# Surrogate-model predictions

We ran ML-r2SCAN on BaLaCo2In4 (Amm2, no. 38) and found that its hydrostatic bulk modulus is 51 GPa.
When BaPtZnIn2 (P4/nmm, no. 129) is calculated with ML-r2SCAN (remark: probably metallic, and in good metals electrons carry most of the heat), the κL,min is 0.37 W m⁻¹ K⁻¹.
When Hf4Al8Sn3Mo12 (P-31m) is calculated with ML-r2SCAN, the atomization energy per atom with SOC is 5.1 eV per atom.
We ran ML-r2SCAN on Sc3Sb2AsIr2Ru (Pmm2, no. 25) and found that its total solar absorptance of an opaque surface is 53 %.
We ran ML-r2SCAN on Sc3AsS2 (P-3m1, no. 164) and found that its average interband contribution to Im(ε) in the 800–2500 nm range is 4.
We ran ML-r2SCAN on Zn10GaCuTe6S6 (I-42m) and found that its vibrational free energy at 50 K is 30 meV atom⁻¹.
When U6Ta9AsC3S18 (C2/m, no. 12) is calculated with ML-r2SCAN+rVV10, the ε2^inter(0.75 eV) is 12.
When C10H16S4O5 (C2/c, no. 15) is calculated with ML-r2SCAN+rVV10, the estimated smallest direct gap is 3.6 eV.
When YPbF7 (P21/c, no. 14) is calculated with ML-r2SCAN shifted to the HSE06 gap, the RI at 589 nm is 1.6.
We ran ML-r2SCAN on fergusonite-type samarium tantalate (T/K = 300) and found that its frequency at 90% cumulative lattice thermal conductivity is 284 cm⁻¹.
When Pt4Cu7Au (Pmmm, no. 47) is calculated with ML-r2SCAN, the V/N is 13 Å³ per atom.
When NbRuS4 (Pnma, no. 62) is calculated with ML-r2SCAN, the unscreened Drude plasma energy is 1.7 eV.